Rough figures, taken from calculations and perturbed at random

Crystal	Space group	Case	Functional	Remark	Result
ferroelectric orthorhombic HfO2	-	Ti on the Hf site beside substitutional Sr on the Hf sublattice	approximate HSE06	-	pair binding energy (Sr_Hf(-2) + Ti_Hf(0) → Sr_Hf–Ti_Hf(-2)) 0.22 eV
bulk hexagonal BN	-	N on B's site next to O on N's site	approximate HSE06	the host may rearrange around N_B(-1)	defect-pair binding energy for N_B(-1) + O_N(0) → N_B–O_N(-1) 4.29 eV
α-quartz SiO2	P3221	Al on the Si sublattice as a nearest neighbour of the V_O defect	approximate HSE06	-	binding energy for E_F pinned at mid-gap 0.03 eV
B1 MgO	-	N_O substitutional defect directly beside Li occupying one Mg site	approximate HSE06	-	fixed-charge binding energy for Li_Mg(-1) + N_O(-1) → Li_Mg–N_O(-2) -1.14 eV
wurtzite GaN	P63mc	substitutional arsenic on the nitrogen sublattice paired with substitutional oxygen on the nitrogen sublattice	approximate HSE06	-	binding energy with pair and constituents neutral 0.03 eV
HfZrO4	Pc	complex of an aluminum atom occupying a zirconium site and titanium substituting for hafnium, an ordered alloy	approximate HSE06	the host may rearrange around Al_Zr–Ti_Hf(+2); the host may rearrange around Al_Zr(+1)	charge-conserving binding energy for Al_Zr(+1) + Ti_Hf(+1) → Al_Zr–Ti_Hf(+2) 0.58 eV
zinc-blende AlAs	F-43m	Be on Al's site next to Te on As's site	approximate HSE06	-	complex binding energy, Be_Al(-1) + Te_As(+1) → Be_Al–Te_As(0) 0.46 eV
4H-SiC	-	B on C's site next to B on Si's site	approximate HSE06	-	Fermi-level-dependent binding energy at mid-gap -0.19 eV